Compound; Functional; Remark; n-type Schottky barrier height [eV]
TiPt8 on AlGaN2(10-10); ML-r²SCAN with HSE06 band edges; this method failed a lab check; 2.00